Learned estimates of DFT results for real and hypothetical materials (not first-principles results):

a-AlGaOxNy (Al:Ga = 71:29, O:N = 50:50) by ML-r2SCAN+rVV10 (remark: a learned potential made the glass) => energy of formation ΔEf -1.94 eV/atom
amorphous W55Ni45 by ML-DFT (r2SCAN) (remark: a learned potential made the glass) => energy of formation ΔEf 0.25 eV/atom